At the ML-r²SCAN with HSE06 band edges level, the GaAs(110)–NbAl<sub>3</sub> interface (remark: this method failed a lab check) shows an electron Schottky barrier of 0.5 eV. According to ML-r²SCAN with HSE06 band edges, ZrCr2 on SiGe(001) (remark: this method failed a lab check) has an electron Schottky barrier of 0.5 eV. According to ML-r²SCAN with HSE06 band edges, the Si(110)–PdCu interface, with Ge segregation (remark: this method failed a lab check) has an electron Schottky barrier of 0.6 eV. At the ML-r²SCAN with HSE06 band edges level, PdAs2 on 4H-SiC(000-1) (remark: this method failed a lab check) shows an electron Schottky barrier of 1.5 eV. At the ML-r²SCAN with HSE06 band edges level, the AlSb(001)–MoIr interface (remark: this method failed a lab check) shows an electron Schottky barrier of 1.0 eV. At the ML-r²SCAN with HSE06 band edges level, the 6H-SiC(0001)–WIr<sub>3</sub> interface (remark: this method failed a lab check) shows an electron Schottky barrier of 1.8 eV. According to ML-r²SCAN with HSE06 band edges, ZrGa on BeTe(001) (remark: this method failed a lab check) has an electron Schottky barrier of 1.8 eV. At the ML-r²SCAN with HSE06 band edges level, the Si(111)–LaCu<sub>2</sub> interface, with Sc segregation (remark: this method failed a lab check) shows an electron Schottky barrier of 0.3 eV. At the ML-r²SCAN with HSE06 band edges level, the AlN(000-1)–HfZn<sub>2</sub> interface (remark: this method failed a lab check) shows an electron Schottky barrier of 2.9 eV. At the ML-r²SCAN with HSE06 band edges level, the CdSe(000-1)–ZrNi<sub>2</sub>Si<sub>2</sub> interface (remark: this method failed a lab check) shows an electron Schottky barrier of 0.2 eV. At the ML-r²SCAN with HSE06 band edges level, the diamond(111)–Rh interface (remark: this method failed a lab check) shows an electron Schottky barrier of 4.3 eV. At the ML-r²SCAN with HSE06 band edges level, the F-terminated diamond(111)–ReB<sub>2</sub> interface (remark: this method failed a lab check) shows an electron Schottky barrier of 0.7 eV. According to ML-r²SCAN with HSE06 band edges, the GaN(10-10)–NbSi<sub>2</sub> interface (remark: this method failed a lab check) has an electron Schottky barrier of 0.7 eV. At the ML-r²SCAN with HSE06 band edges level, the Ga<sub>2</sub>AsSb(110)–Sc<sub>5</sub>Si<sub>3</sub> interface (remark: this method failed a lab check) shows an electron Schottky barrier of 0.0 eV. At the ML-r²SCAN with HSE06 band edges level, the InGaAs<sub>2</sub>(001)–Ti<sub>2</sub>Ga interface (remark: this method failed a lab check) shows an electron Schottky barrier of -0.1 eV. At the ML-r²SCAN with HSE06 band edges level, the SiGe(100)–V<sub>3</sub>Sb interface (remark: this method failed a lab check) shows an electron Schottky barrier of 0.6 eV. According to ML-r²SCAN with HSE06 band edges, the SiGe(100)–Fe<sub>3</sub>Pt interface (remark: this method failed a lab check) has an electron Schottky barrier of 0.7 eV. According to ML-r²SCAN with HSE06 band edges, the Cd<sub>2</sub>SeTe(110)–V<sub>2</sub>C interface (remark: this method failed a lab check) has an electron Schottky barrier of -0.3 eV. According to ML-r²SCAN with HSE06 band edges, MoAl5 on 4H-SiC(0001) (remark: this method failed a lab check) has an electron Schottky barrier of 1.4 eV. According to ML-r²SCAN with HSE06 band edges, the GaN(10-10)–YPb<sub>3</sub> interface (remark: this method failed a lab check) has an electron Schottky barrier of 0.8 eV. At the ML-r²SCAN with HSE06 band edges level, Ni4B3 on AlN(000-1) (remark: this method failed a lab check) shows an electron Schottky barrier of 2.1 eV. At the ML-r²SCAN with HSE06 band edges level, Mg2Y on ZnS(001) (remark: this method failed a lab check) shows an electron Schottky barrier of 0.8 eV. At the ML-r²SCAN with HSE06 band edges level, TiSb2 on AlN(10-10) (remark: this method failed a lab check) shows an electron Schottky barrier of 2.2 eV. According to ML-r²SCAN with HSE06 band edges, the InP(110)–Nb<sub>2</sub>AlC interface (remark: this method failed a lab check) has an electron Schottky barrier of 0.1 eV. At the ML-r²SCAN with HSE06 band edges level, PdIn on AlGaSb2(110) (remark: this method failed a lab check) shows an electron Schottky barrier of 0.5 eV. At the ML-r²SCAN with HSE06 band edges level, the In<sub>2</sub>AsP(001)–Ta<sub>2</sub>Co interface (remark: this method failed a lab check) shows an electron Schottky barrier of 0.0 eV. According to ML-r²SCAN with HSE06 band edges, the AlSb(110)–Ni<sub>2</sub>P interface (remark: this method failed a lab check) has an electron Schottky barrier of 0.9 eV. At the ML-r²SCAN with HSE06 band edges level, the CdSe(0001)–LaPd<sub>3</sub> interface (remark: this method failed a lab check) shows an electron Schottky barrier of -0.4 eV. According to ML-r²SCAN with HSE06 band edges, the AlGaAs<sub>2</sub>(001)–Ti<sub>3</sub>AlC<sub>2</sub> interface (remark: this method failed a lab check) has an electron Schottky barrier of 0.7 eV. At the ML-r²SCAN with HSE06 band edges level, Sc3Si5 on O-terminated diamond(001) (remark: this method failed a lab check) shows an electron Schottky barrier of 3.1 eV. At the ML-r²SCAN with HSE06 band edges level, the ZnO(0001)–IrO<sub>2</sub> interface (remark: this method failed a lab check) shows an electron Schottky barrier of 1.2 eV. According to ML-r²SCAN with HSE06 band edges, the InP(110)–Ru<sub>2</sub>B<sub>3</sub> interface (remark: this method failed a lab check) has an electron Schottky barrier of 0.2 eV.